# Neural-network predictions for possibly hypothetical materials (not first-principles results)

Compound  Method  Remark  Hole barrier from the first layer into the second [eV]
In0.9375Ga0.0625P/In0.8125Al0.1875As on InAs0.9375Sb0.0625(001)  ML-HSE06+SOC  this method failed a lab check  -0.15
Al$_{0.625}$In$_{0.375}$P/In$_{0.5625}$Ga$_{0.4375}$As$_{0.375}$P$_{0.625}$ interface on a (001) In$_{0.25}$Ga$_{0.75}$As substrate  ML-HSE06+SOC  this method failed a lab check  -0.43
AlSb/In$_{0.8125}$Al$_{0.0625}$Ga$_{0.125}$As$_{0.375}$P$_{0.625}$ interface on a (001) InP substrate  ML-HSE06+SOC  this method failed a lab check  0.73
Ga$_{0.875}$Al$_{0.125}$Sb/Al$_{0.625}$Ga$_{0.375}$As$_{0.8125}$Sb$_{0.1875}$ interface on a (001) GaAs substrate  ML-HSE06+SOC  this method failed a lab check  1.13
Sn$_{0.125}$Si$_{0.875}$/Ge$_{0.1875}$Si$_{0.8125}$ interface on a (001) Ge substrate  ML-HSE06+SOC  this method failed a lab check  0.03
GaSb/Ga$_{0.375}$Al$_{0.625}$As interface on a (001) GaAs substrate  ML-HSE06+SOC  this method failed a lab check  1.53
InP/Zn$_{0.75}$Mg$_{0.25}$Se$_{0.9375}$Te$_{0.0625}$ interface on a (001) GaAs substrate  ML-HSE06+SOC  this method failed a lab check  0.58
Hg0.1875Cd0.8125S0.75Te0.25/InAs0.375P0.625 on InP(001)  ML-HSE06+SOC  this method failed a lab check  -0.30
InP$_{0.75}$As$_{0.25}$/Ga$_{0.375}$Al$_{0.625}$Sb interface on a (001) InP substrate  ML-HSE06+SOC  this method failed a lab check  -0.89
Ga$_{0.6875}$Al$_{0.3125}$Sb/Al$_{0.3125}$In$_{0.6875}$As interface on a (001) In$_{0.54}$Al$_{0.46}$As substrate  ML-HSE06+SOC  this method failed a lab check  0.85
GaAs0.9375P0.0625/MgS on Al0.1875Ga0.8125As(001)  ML-HSE06+SOC  this method failed a lab check  2.48
GaAs/Sn$_{0.0625}$Ge$_{0.9375}$ interface on a (001) Ge$_{0.9}$Sn$_{0.1}$ substrate  ML-HSE06+SOC  this method failed a lab check  -0.54
In$_{0.25}$Al$_{0.75}$As$_{0.125}$P$_{0.875}$/Ge$_{0.03125}$Si$_{0.96875}$ interface on a (001) Ge$_{0.90625}$Sn$_{0.09375}$ substrate  ML-HSE06+SOC  this method failed a lab check  -0.61
Hg$_{0.1875}$Zn$_{0.8125}$S$_{0.75}$Te$_{0.25}$/Sn$_{0.0625}$Si$_{0.9375}$ interface on a (001) Ge$_{0.9375}$Sn$_{0.0625}$ substrate  ML-HSE06+SOC  this method failed a lab check  -0.59
AlAs/Ga$_{0.4375}$Al$_{0.5625}$P interface on a (110) GaAs$_{0.5}$P$_{0.5}$ substrate  ML-HSE06+SOC  this method failed a lab check  0.34
ZnSe/MgTe$_{0.6875}$S$_{0.3125}$ interface on a (001) CdTe substrate  ML-HSE06+SOC  this method failed a lab check  0.38